{"formula": "LaSc(BO3)2", "sg": "Pm", "xc": "ML-r2SCAN", "bulk modulus [GPa]": 129}
{"formula": "MnAu3Zn", "sg": "P21/m", "xc": "ML-r2SCAN", "bulk modulus [GPa]": 129}
{"formula": "Hf12TiN7", "sg": "R-3", "xc": "ML-r2SCAN", "bulk modulus [GPa]": 191}
{"formula": "Ac6Zn2MoW3O23", "sg": "R3m", "xc": "ML-r2SCAN+U", "bulk modulus [GPa]": 131}
{"formula": "YMg2Fe9", "sg": "R-3m", "xc": "ML-r2SCAN", "bulk modulus [GPa]": 110}
{"formula": "BaSr2La9Cu6N12", "sg": "C2/m", "xc": "ML-PBEsol", "bulk modulus [GPa]": 104}
{"formula": "Fe3Co2Si5", "sg": "P212121", "xc": "ML-r2SCAN", "bulk modulus [GPa]": 215}
{"formula": "Y12Co5In", "sg": "Immm", "xc": "ML-r2SCAN", "bulk modulus [GPa]": 54}